Surrogate-model predictions

Crystal, Symmetry, System, Theory, Remark, Result
zinc-blende GaP, -, Al_Ga-Cu_i complex, ML-predicted HSE06, -, binding energy evaluated at the valence band's top 0.1 eV
wurtzite AlN, -, nearest-neighbor pair of Nb replacing an Al atom and Ge in place of one Al atom, surrogate HSE06, -, association energy for Ge_Al(+1) + Nb_Al(+2) → Ge_Al–Nb_Al(+3) -1.05 eV
4H-SiC, -, V_C-F_i pair, ML-HSE06, -, binding energy (attraction positive) for v_C(0) + F_i(-1) → v_C–F_i(-1) 1.97 eV
cassiterite (SnO2), -, Ga_Sn-Ti_Sn complex, estimated HSE06, -, complex binding energy for total charge +1 0.45 eV
BAs, F-43m, "substitutional Ti on the B sublattice diffusing with a B vacancy, q = +1, zinc-blende", ML-r2SCAN, -, migration enthalpy 4.01 eV
zinc-blende SiGe, -, "nearest-neighbor pair of an extra, interstitial Ni atom and an extra, interstitial C atom, an ordered alloy", ML-HSE06, -, association energy for C_i(-1) + Ni_i(0) → C_i–Ni_i(-1) 0.85 eV
bulk hexagonal BN, -, nearest-neighbor pair of interstitial K and substitutional O on the N sublattice, ML-estimated HSE06, -, "binding energy, neutral complex from neutral partners 2.35 eV"
LaAlO3, R-3c, "Sb on interstitial sites in charge state +1, rhombohedral", estimated HSE06, -, migration barrier 1.07 eV
InGaZnO4, P2/m, "nearest-neighbour configuration of Zn substituting for Ga and substitutional Ca on the Ga site, an ordered alloy", ML-HSE06, shallow levels aren't counted, 0/-1 transition level relative to the CBM (downward) 2.34 eV
beta-Ga2O3, C2/m, nearest-neighbor pair of W in place of one Ga atom and substitutional In on the Ga sublattice, ML-HSE06, -, binding energy with pair and constituents neutral -0.01 eV
La2O3, -, "vacancy-assisted As on O sites (with V_O) with charge +1, hexagonal", ML-estimated r2SCAN, -, rate-limiting migration barrier 1.25 eV
diamond (C), -, complex of substitutional copper on the carbon sublattice and a Se_C substitution, ML-predicted HSE06, -, binding energy of the complex formed via Cu_C(-2) + Se_C(0) → Cu_C–Se_C(-2) 3.87 eV